| crystal | method | remark | wetting angle [degrees] |
|---|---|---|---|
| Ir(111)/MoO2(100) interface | ML-r²SCAN+rVV10 | this method failed a lab check | 111 |